Surrogate-model predictions

We ran ML-r2SCAN+rVV10 on P4/mmm TaRu(101) on P6/mmm TaB2(10-11) and found that its interfacial work of separation is 3.9 J/m2.
When I4/mmm In(101)/Pm-3m LaMg(110) is calculated with ML-r2SCAN+rVV10, the interfacial work of separation is 1.8 J/m2.
When Pnnm NiSb2(010)/F-43m ScPtSb(100) is calculated with ML-r2SCAN+rVV10 (remark: this method failed a lab check: work of separation), the interfacial work of separation is 1.3 J/m2.
When I41md NbP(103)/Pnma SrCaSn(100) is calculated with ML-r2SCAN+rVV10 (remark: this method failed a lab check: work of separation), the interfacial work of separation is 1.3 J/m2.
We ran ML-r2SCAN+rVV10 on P21212 Pd7Se4(110) on Cmcm SrSn(111) and found that its interfacial work of separation is 1.9 J/m2.
We ran ML-r2SCAN+rVV10 on Na(110) in contact with baddeleyite-type HfO2(−111) (remark: this method failed a lab check: a work of adhesion's change between two substrates) and found that its interfacial work of separation is 0.6 J/m2.
We ran ML-r2SCAN+rVV10 on Sr(001) on KMgF3(110) (cubic perovskite structure) (remark: this method failed a lab check: a work of adhesion's change between two substrates) and found that its interfacial work of separation is 0.5 J/m2.
When P63/mmc Nd(0001)/F-43m YPtSb(110) is calculated with ML-r2SCAN+rVV10 (remark: this method failed a lab check: work of separation), the interfacial work of separation is 2.1 J/m2.
We ran ML-r2SCAN+rVV10 on Ta(110) on HfSi(111) (FeB structure) (remark: this method has passed no lab check, and failed one on pairs that react) and found that its interfacial work of separation is 3.7 J/m2.
When Fm-3m Ir(111)/C2/c GdNbO4(010) is calculated with ML-r2SCAN+rVV10 (remark: this method failed a lab check: work of separation), the interfacial work of separation is 1 J/m2.
We ran ML-r2SCAN+rVV10 on Pnnm CuSe2(001) on P-3m1 Pr2O2S(01-11) (remark: this method failed a lab check: work of separation) and found that its interfacial work of separation is 0.9 J/m2.
We ran ML-r2SCAN+rVV10 on Pnma PdGe(111)/Im-3m Li(100) and found that its interfacial work of separation is 2.2 J/m2.
When Pmn21 WTe2(001) on Fm-3m ZrO2(111) is calculated with ML-r2SCAN+rVV10 (remark: this method failed a lab check: work of separation), the interfacial work of separation is 0.4 J/m2.
When Pm-3m CoAl(110)/R-3c LaCuO3(11-20) is calculated with ML-r2SCAN+rVV10, the interfacial work of separation is 3.8 J/m2.
When Pm-3m MgPd(111)/Pm-3m HoTl(111) is calculated with ML-r2SCAN+rVV10, the interfacial work of separation is 2.6 J/m2.
We ran ML-r2SCAN+rVV10 on C2/m Ni3Sn4(100)/P63/mcm Nb5N6(10-10) and found that its interfacial work of separation is 2.9 J/m2.
When P4/mmm TiAlN2(001) [rock salt (100)]/Fm-3m LiF(100) is calculated with ML-r2SCAN+rVV10 (remark: this method failed a lab check: work of separation), the interfacial work of separation is 1.9 J/m2.
We ran ML-r2SCAN+rVV10 on Fm-3m Ac(100) on P4/mmm BaNb7O9(001) and found that its interfacial work of separation is 2.6 J/m2.
We ran ML-r2SCAN+rVV10 on Fm-3m Ir(110)/F-43m InSb(100) (remark: this method failed a lab check: work of separation) and found that its interfacial work of separation is 3.3 J/m2.
When Cmcm NbB(010)/I4/m Nb5Se4(110) is calculated with ML-r2SCAN+rVV10, the interfacial work of separation is 2.8 J/m2.
When Pm-3n W(111) on Pm-3m YZn(100) is calculated with ML-r2SCAN+rVV10, the interfacial work of separation is 4.1 J/m2.
When Cmmm BiTi8O7(010)/I41/amd Sn(100) is calculated with ML-r2SCAN+rVV10, the interfacial work of separation is 1.1 J/m2.
We ran ML-r2SCAN+rVV10 on R3m NiS(02-21)/I4/m CsAgO(110) (remark: this method failed a lab check: work of separation) and found that its interfacial work of separation is 0.6 J/m2.
When I-42d MgSiAs2(001) on Cmc21 BaZnF4(010) is calculated with ML-r2SCAN+rVV10, the interfacial work of separation is 0.7 J/m2.